A machine-learned model estimated all of the following values to approximate the stated functional; they are not calculations or measurements. Some random noise has been added.

The ML-r2SCAN+rVV10 value of the relaxed work of adhesion for Mg(0001) deposited over Cl impurities at 5.8e14 cm⁻² on TiC(001) (rock salt structure) (remark: this method has passed no lab check, and failed one on pairs that react) is 1.0 J/m².
At the ML-r2SCAN level, the work of separation (relaxed separated slabs minus the joined interface, per unit area, with the impurity on its preferred side) for the interface between Ni(001) and Ta-ended TaN(0001) (ε-TaN structure) containing S at an areal density of 2.1 nm^-2 (remark: not checked against measurements) is 4.6 J/m2.
Next is one Zn atom in an interstitial position at the interface between amorphous Sc0.8Y0.2O1.5 and Si(001) (remark: an idealized interface; a learned potential made the glass), where ML-r2SCAN puts the dopant segregation energy (best interface site relative to the semiconductor interior, negative if the interface is preferred) at -1.1 eV.
The ML-HSE06 data give the binding energy (neutral pair relative to its separate neutral parts, positive if bound) for substitutional Ni immediately neighbouring a single vacancy in Si (Fd-3m) as 2.3 eV.
The table lists the ML-HSE06 total binding energy (fully separated minus clustered, neutral charge states throughout) for a monovacancy with one Se and three Sn substituted in its first shell in Si as about 5.0 eV.
The short answer is that the ML-r2SCAN+rVV10 work of adhesion (energy per area to part the interface into relaxed surfaces, leaving the impurity where the energy is lower) for Cu(111) deposited over 0.91 ML of N on NiGe(011) (MnP structure) (remark: this method has passed no lab check, and failed one on pairs that react) is 0.5 J/m².
Next is an interface between Ta2B and Si(001) containing the W interstitial (remark: an idealized interface), where ML-r2SCAN puts the segregation energy (dopant energy at the best interface site minus that inside the semiconductor) at -2.9 eV.
Note that the ML-HSE06 association energy (energy released on pairing, with all species neutral) for a single Zn vacancy adjacent to P at a site normally held by Zn in zinc-blende ZnS is 4.5 eV.
Result for the Re_Hf substitutional defect and La at a site normally held by Hf side by side in monoclinic HfO2 (remark: all defects neutral), ML-HSE06 level, defect-defect binding energy: about 1.8 eV.
For a single Pd atom replacing Si and interstitial Cu on neighbouring sites in Si2N2O (Cmc21), ML-HSE06 gives the pair stabilization energy (energy saved by combining two neutral defects into a neutral complex) as about 5.3 eV.
Here the relaxed adhesion energy (work per area to split the interface, minimized over which surface keeps the impurity) for the Cr(110)/orthorhombic perovskite-type LaScO3(100) junction incorporating 0.12 ML of O (remark: not checked against measurements) is given by ML-r2SCAN as 2.0 J/m².
Our ML-HSE06 estimate of the complex binding energy (sum of the two neutral formation energies minus that of the neutral pair) for the 1NN complex of C at a site normally held by O with Fe at an interstitial site in α-Al2O3 is 6.3 eV.
Result for amorphous Zr0.6Tm0.4O1.54N0.17 on Si(001) with one Ni atom in an interstitial position at the interface (remark: an idealized interface; a learned potential made the glass), ML-r2SCAN level, dopant segregation energy (best interface site relative to the semiconductor interior, negative if the interface is preferred): -1.8 eV.
The defect-defect binding energy for a pair of adjacent defects in SnO comprising the In-on-Sn substitution and the Ba-on-Sn substitution (remark: all defects neutral), according to ML-HSE06, is 0.11 eV.
With the ML-r2SCAN+rVV10 functional, the relaxed work of separation (impurity left on the energetically preferred surface) for Cu(111) on HfN(001) (rock salt structure) with Zr at a dose of 3.9e14 cm^-2 trapped beneath the film (remark: this method has passed no lab check, and failed one on pairs that react) works out to 3.5 J/m2.
ML-r2SCAN+rVV10 predicts the impurity-modified work of separation for C40-type VSi2(11-21) covered first with 0.57 ML of H and then with Ag(111) (remark: this method has passed no lab check, and failed one on pairs that react) to be about 1.53 J/m2.
In the ML-HSE06 description of the first-neighbour pair formed by the Au interstitial and a single Mn interstitial in bixbyite Y2O3, the defect binding energy (pair and separate parts all uncharged, positive means bound) is 3.57 eV.
